Machine-learning estimates, not calculations

[estimated r2SCAN+rVV10] trigonal Ti3O (10-11)/tetragonal Fe2B (001): work of separation = 4.58 J/m²
[estimated r2SCAN+rVV10] cubic Ni (100)/trigonal CaO2H2 (0001) (remark: this method failed a lab check: work of separation): work of separation = 0.44 J/m²
[estimated r2SCAN+rVV10] orthorhombic Sc2S3 (001)/rhombohedral RbLuSe2 (10-14): work of separation = 0.6 J/m²
[estimated r2SCAN+rVV10] C2 Ni5Ge3(100) on Fm-3m HfC(100): work of separation = 3.18 J/m²
[estimated r2SCAN+rVV10] tetragonal TaTe4 (100)/TiO2 (110) [P42/mnm] (remark: this method failed a lab check: work of separation): work of separation = 0.37 J/m²
[estimated r2SCAN+rVV10] cubic Ge (100)/tetragonal Sr3Ti2O7 (001): work of separation = 1.41 J/m²
[estimated r2SCAN+rVV10] CuAu (101)/cubic perovskite-structured KTaO3 (110) interface (remark: this method failed a lab check: a work of adhesion's change between two substrates): work of separation = 0.72 J/m²
[estimated r2SCAN+rVV10] Ni (001)/andalusite-structured Al2SiO5 (001) interface (remark: this method failed a lab check: a work of adhesion's change between two substrates): work of separation = 1.2 J/m²
[estimated r2SCAN+rVV10] hexagonal AuSn (10-10)/orthorhombic Bi2TeO6 (110) (remark: this method failed a lab check: work of separation): work of separation = 1.61 J/m²
[estimated r2SCAN+rVV10] C2/m TaSb2(10-1) on P42/mnm Bi2MgO6(101) (remark: this method failed a lab check: work of separation): work of separation = 2.48 J/m²
[estimated r2SCAN+rVV10] monoclinic As2S3 (010)/cubic Mg2Sn (111): work of separation = 0.61 J/m²
[estimated r2SCAN+rVV10] Ce (111)/B-type pentoxide-structured Nb2O5 (100) interface (remark: this method failed a lab check: a work of adhesion's change between two substrates): work of separation = 2.74 J/m²
[estimated r2SCAN+rVV10] cubic Cr (110)/monoclinic TiO (001): work of separation = 2.75 J/m²
[estimated r2SCAN+rVV10] orthorhombic BaPd (010)/tetragonal TiGa3 (101): work of separation = 1.61 J/m²
[estimated r2SCAN+rVV10] cubic AcH2 (111)/cubic PbSe (100) (remark: this method failed a lab check: work of separation): work of separation = 1.15 J/m²
[estimated r2SCAN+rVV10] cubic MgAu (111)/hexagonal Tc (10-10): work of separation = 2.88 J/m²